Neural-network predictions (not calculations)

At the ML-r²SCAN level, Bi3Sc on amorphous HfO2 with 4.5 O/nm² between them (remark: a learned potential made the glass) shows a work of separation with slabs frozen at the interface geometry of 3.32 J m-2.